Neural-network predictions

Compound  Theory  Electron barrier [eV]
Ti (0001) on a CaWO4 (112) substrate  ML-r²SCAN+rVV10 with HSE06 band edges  1.0
Ir (111) on a CaSnO3 (001) substrate  ML-r²SCAN+rVV10 with HSE06 band edges  1.2
Zn (0001) on a LiCl (001) substrate  ML-r²SCAN+rVV10 with HSE06 band edges  3.9
Rh (111) on a ZnO (11−20) substrate  ML-r²SCAN+rVV10 with HSE06 band edges  0.4
NiAl (110) on an Al2SiO5 (001) substrate  ML-r²SCAN+rVV10 with HSE06 band edges  3.4
Ga (010) on a ZrO2-ended BaZrO3 (001) substrate  ML-r²SCAN+rVV10 with HSE06 band edges  1.5
TiAl (101) on a SrF2 (110) substrate  ML-r²SCAN+rVV10 with HSE06 band edges  2.5
Pb(001) on Al2SiO5(101) (andalusite structure)  ML-r²SCAN+rVV10 with HSE06 band edges  2.5
Cu (111) on a ZnTiO3 (10−14) substrate  ML-r²SCAN+rVV10 with HSE06 band edges  1.4
Al (111) on a LiCl (001) substrate  ML-r²SCAN+rVV10 with HSE06 band edges  3.8
Bi(0001) on Bi2O3(010) (bismite structure)  ML-r²SCAN+rVV10 with HSE06 band edges  1.4
Ga(010) on Si3N4(10−10) (α-silicon nitride structure)  ML-r²SCAN+rVV10 with HSE06 band edges  3.7
Co(0001) on Ca-ended CaSnO3(010) (orthorhombic perovskite structure)  ML-r²SCAN+rVV10 with HSE06 band edges  0.5
Zn (0001) on a V2O5 (001) substrate  ML-r²SCAN+rVV10 with HSE06 band edges  0.5
Fe (110) on a CeO2 (111) substrate  ML-r²SCAN+rVV10 with HSE06 band edges  0.7
Ca (001) on an α-silicon nitride-structured Si3N4 (10−10) substrate  ML-r²SCAN+rVV10 with HSE06 band edges  3.2
V (110) on an AlF3 (10−10) substrate  ML-r²SCAN+rVV10 with HSE06 band edges  3.5
Ni (111) on a TiO2-ended BaTiO3 (001) substrate  ML-r²SCAN+rVV10 with HSE06 band edges  0.1
Ag (001) on a CeO2 (111) substrate  ML-r²SCAN+rVV10 with HSE06 band edges  0.8
Pt3Sn (111) on an Y2SiO5 (001) substrate  ML-r²SCAN+rVV10 with HSE06 band edges  3.9
V(110) on Zr-ended CaZrO3(010) (orthorhombic perovskite structure)  ML-r²SCAN+rVV10 with HSE06 band edges  1.5
Re (0001) on a zinc blende-structured BN (110) substrate  ML-r²SCAN+rVV10 with HSE06 band edges  3.2
Ta (110) on an InTaO4 (−111) substrate  ML-r²SCAN+rVV10 with HSE06 band edges  1.4
Pt(001) on Li2O(111) (antifluorite structure)  ML-r²SCAN+rVV10 with HSE06 band edges  4.7
Al3Sc (111) on an YF3 (010) substrate  ML-r²SCAN+rVV10 with HSE06 band edges  3.2
Ir (111) on a bixbyite-structured In2O3 (110) substrate  ML-r²SCAN+rVV10 with HSE06 band edges  0.1
Pt (001) on an YF3 (001) substrate  ML-r²SCAN+rVV10 with HSE06 band edges  5.4
Ti(0001) on GaPO4(01−12) (berlinite structure)  ML-r²SCAN+rVV10 with HSE06 band edges  2.1
Re(0001) on C(110) (diamond structure)  ML-r²SCAN+rVV10 with HSE06 band edges  4.2
Ta (110) on a MgF2 (100) substrate  ML-r²SCAN+rVV10 with HSE06 band edges  2.6
W(110) on Ta2O5(111) (B-type pentoxide structure)  ML-r²SCAN+rVV10 with HSE06 band edges  0.9
TiAl (101) on a LiF (001) substrate  ML-r²SCAN+rVV10 with HSE06 band edges  5.2